Machine-learning estimates, not calculations

{"compound": "CuBr(110) [F-43m]/La2Zr2O7(110) [Fd-3m] interface", "method": "ML-r²SCAN+rVV10", "work of separation [J/m²]": 0.48}
{"compound": "ThN(100) [Fm-3m]/C(110) [Fd-3m] interface", "method": "ML-r²SCAN+rVV10", "remark": "this method failed a lab check: work of separation", "work of separation [J/m²]": 3.96}
{"compound": "ZnSe(110) [F-43m]/LiO(0001) [P6_3/mmc] interface", "method": "ML-r²SCAN+rVV10", "work of separation [J/m²]": 0.51}
{"compound": "NbAu2(11-20) [P6/mmm]/Tc(0001) [P6_3/mmc] interface", "method": "ML-r²SCAN+rVV10", "work of separation [J/m²]": 4.39}
{"compound": "Sb(0001) on top of Sc2Si2O7(110)", "method": "ML-r²SCAN+rVV10", "remark": "this method failed a lab check: a work of adhesion's change between two substrates", "work of separation [J/m²]": 0.29}
{"compound": "Li3Sb(110) [Fm-3m]/BP(110) [F-43m] interface", "method": "ML-r²SCAN+rVV10", "work of separation [J/m²]": 1.11}
{"compound": "I4/mmm Ca4P2O(001) on Pbcn AlTaO4(001)", "method": "ML-r²SCAN+rVV10", "work of separation [J/m²]": 1.06}
{"compound": "Pm-3n Nb3Te(111) on Im-3m Nb(110)", "method": "ML-r²SCAN+rVV10", "work of separation [J/m²]": 3.77}
{"compound": "R-3c Ti2O3(01-12) on P6/mmm HfB2(11-20)", "method": "ML-r²SCAN+rVV10", "work of separation [J/m²]": 2.6}
{"compound": "MgAu(111) [Pm-3m]/ZrTe3(001) [P2_1/m] interface", "method": "ML-r²SCAN+rVV10", "work of separation [J/m²]": 0.96}
{"compound": "Te(10-10) [P3_121]/Ar(100) [Fm-3m] interface", "method": "ML-r²SCAN+rVV10", "work of separation [J/m²]": 0.14}
{"compound": "CdSe(111)A [F-43m]/MnO2(100) [P4_2/mnm] interface", "method": "ML-r²SCAN+rVV10", "work of separation [J/m²]": 0.75}